Machine-learning estimates, not calculations

{"formula": "h-boron nitride", "sg": "P6_3/mmc", "case": "complex of Na at an interstitial site and F at an interstitial site", "xc": "ML-HSE", "Eb for (F_i-Na_i)^• from F_i^× + Na_i^• (> 0 is attractive) [eV]": 0.88}
{"formula": "sapphire (aluminum(III) oxide)", "case": "complex of Al-site Nb and Al-site In", "xc": "surrogate HSE", "Eb for neutral defects (> 0 is attractive) [eV]": 0.21}
{"formula": "HfO2", "sg": "P21/c", "case": "I migration by the interstitial mechanism, monoclinic, charge -1", "xc": "surrogate r²SCAN", "migration barrier [eV]": 1.69}